Estimates for ideal, clean interfaces

I4/m Ti5Se4(110) on Fm-3m K2S(111)
functional: surrogate r2SCAN+rVV10
remark: this method failed a lab check: work of separation
separation work: 0.4 J m-2

monoclinic As2Te3 (001)/triclinic In4Sn3O12 (100) interface
functional: surrogate r2SCAN+rVV10
separation work: 0.7 J m-2

monoclinic TiO (201)/cubic Ge (110) interface
functional: surrogate r2SCAN+rVV10
remark: this method failed a lab check: work of separation
separation work: 2.1 J m-2

orthorhombic W2C (101)/fluorite-type PrH2 (111) interface
functional: surrogate r2SCAN+rVV10
separation work: 2.9 J m-2

tetragonal YSi2 (001)/cubic InP (100) interface
functional: surrogate r2SCAN+rVV10
remark: this method failed a lab check: work of separation
separation work: 1.7 J m-2

Pmc21 AlGaN2(100) [wurtzite (11-20)] on P-1 HfZrO4(001) [baddeleyite (001)]
functional: surrogate r2SCAN+rVV10
separation work: 3.6 J m-2

trigonal SrMg2Bi2 (0001)/cubic NaBr (100) interface
functional: surrogate r2SCAN+rVV10
separation work: 0.4 J m-2

I41/amd Sn(110) on Pm-3m YPt3(110)
functional: surrogate r2SCAN+rVV10
separation work: 3.4 J m-2

Pnma NdRhO3(011) on I41/amd YPO4(110)
functional: surrogate r2SCAN+rVV10
separation work: 1.5 J m-2

tetragonal NbAs (001)/hexagonal C (0001) interface
functional: surrogate r2SCAN+rVV10
separation work: 1.4 J m-2

MAX-phase Ti2AlN (0001)/antifluorite Li2O (111) interface
functional: surrogate r2SCAN+rVV10
remark: this method failed a lab check: work of separation
separation work: 0.8 J m-2

Pm-3m TmAu(111) on Fm-3m Ni(111)
functional: surrogate r2SCAN+rVV10
separation work: 3.2 J m-2

monoclinic Nb6C5 (110)/hexagonal CdS (10-10) interface
functional: surrogate r2SCAN+rVV10
remark: this method failed a lab check: work of separation
separation work: 1.8 J m-2

tetragonal CuMnAs (001)/cubic Cu3Au (111) interface
functional: surrogate r2SCAN+rVV10
separation work: 3 J m-2

hexagonal LaZn5 (10-10)/rhombohedral InSe (0001) interface
functional: surrogate r2SCAN+rVV10
remark: this method failed a lab check: work of separation
separation work: 1 J m-2

Cd(0001) on In2O3(11−20) (corundum structure)
functional: surrogate r2SCAN+rVV10
remark: this method failed a lab check: a work of adhesion's change between two substrates
ideal work of separation (W_sep): 0.9 J m-2

anti-ThCr2Si2-type Gd2BiO2 (101)/cubic TmMg (100) interface
functional: surrogate r2SCAN+rVV10
separation work: 2.4 J m-2

orthorhombic V6Si5 (110)/cubic FeNi3 (110) interface
functional: surrogate r2SCAN+rVV10
separation work: 4.5 J m-2

tetragonal MoSi2 (101)/orthorhombic PdP2O6 (010) interface
functional: surrogate r2SCAN+rVV10
remark: this method failed a lab check: work of separation
separation work: 1.3 J m-2

α-V3S (110)/bcc W (100) interface
functional: surrogate r2SCAN+rVV10
separation work: 6 J m-2

fcc Pb (111)/cubic BAs (111)B interface
functional: surrogate r2SCAN+rVV10
remark: this method failed a lab check: work of separation
separation work: 1.2 J m-2

orthorhombic FeAl3Si2 (001)/tetragonal AgGaS2 (101) interface
functional: surrogate r2SCAN+rVV10
remark: this method failed a lab check: work of separation
separation work: 1.8 J m-2

Im-3m Li(110) on Pnma NiGe(101)
functional: surrogate r2SCAN+rVV10
separation work: 2.1 J m-2

hexagonal Zr5Ge3 (10-10)/orthorhombic Cr3C2 (001) interface
functional: surrogate r2SCAN+rVV10
separation work: 4.1 J m-2